Estimated by a model fitted to DFT

Crystal & Symmetry & System & Functional & Result \\
\hline
theta-aluminum oxide & - & tantalum-titanium pair (TaAl–TiAl) & estimated HSE06 & Eb (isolated defects minus complex) for (Ta_Al–Ti_Al)^- formed from Ta_Al^0 + Ti_Al^- 0.74 eV \\
ferroelectric orthorhombic hafnia & - & molybdenum-vacancy pair (MoHf–VO) & estimated HSE06 & Eb (isolated defects minus complex) for (Mo_Hf–V_O)^0 formed from Mo_Hf^0 + V_O^0 0.87 eV \\
silicon & - & silver-oxygen pair (Ag_Si–O_i) & surrogate HSE06 & Eb (isolated defects minus complex) for Fermi level in the middle of the gap 0.5 eV \\
4H-SiC & P63mc & Co on C's site next to interstitial F & ML-HSE06 & Eb (isolated defects minus complex) for (Co_C–F_i)^- formed from Co_C^0 + F_i^- 0.91 eV \\
gallium(III) nitride & - & niobium-titanium pair (NbGa–TiGa) & ML-HSE06 & Eb (isolated defects minus complex) for (Nb_Ga–Ti_Ga)^3+ formed from Nb_Ga^2+ + Ti_Ga^+ -0.79 eV \\
rutile germania & - & silver-vacancy pair (AgGe–VGe) & ML-estimated HSE06 & Eb (isolated defects minus complex) for (Ag_Ge–V_Ge)^6- formed from Ag_Ge^3- + V_Ge^3- -1.47 eV \\
aluminum nitride & - & aluminum-carbon pair (Al_i–C_i) & ML-HSE06 & Eb (isolated defects minus complex) for neutral pair from neutral constituents 5.64 eV \\
gallium(III) arsenide & - & selenium-tin pair (SeAs–SnGa) & estimated HSE06 & Eb (isolated defects minus complex) for Fermi level in the middle of the gap -0.48 eV \\
monoclinic IGZO & P2/m & lanthanum-zinc pair (LaIn–ZnGa), alloy with ordered site occupancy & surrogate HSE06 & Eb (isolated defects minus complex) for (La_In–Zn_Ga)^0 formed from La_In^0 + Zn_Ga^0 0.11 eV \\
monoclinic zirconium dioxide & P2_1/c & magnesium-oxygen pair (Mg_Zr–O_i) & ML-HSE06 & Eb (isolated defects minus complex) for neutral pair from neutral constituents 1.25 eV \\
monoclinic ordered Hf0.5Zr0.5O2 & Pc & aluminum-potassium pair (AlHf–KHf), alloy with ordered site occupancy & surrogate HSE06 & Eb (isolated defects minus complex) for Fermi level in the middle of the gap 0.25 eV \\
bixbyite In2O3 & Ia-3 & interstitial Cl next to interstitial H & ML-predicted HSE06 & Eb (isolated defects minus complex) for neutral pair from neutral constituents -0.1 eV \\